Estimates for ideal, clean interfaces

formula; method; remark; result
LaAlO₃ (112̄0) (rhombohedral perovskite type)–Cr (110) interface; estimated r²SCAN+rVV10; this method failed a lab check: a work of adhesion's change between two substrates; separation work 1.89 J m⁻²
P63/mmc AuSn(10-11) on P-3m1 Ni2In3(01-11); estimated r²SCAN+rVV10; -; ideal work of separation (W_sep) 2.25 J m⁻²